Surrogate-model predictions

Within ML-predicted HSE06, the N_O-Se_O complex in monoclinic HfO2 (remark: shallow levels aren't counted) is found to have a ε(+3/+1) − E_V of 1.76 eV.

S on the O site beside Mn in place of one La atom in rhombohedral LaAlO3 was studied in surrogate HSE06 (remark: shallow levels aren't counted), where its +2/0 level relative to the VBM equals 1.75 eV.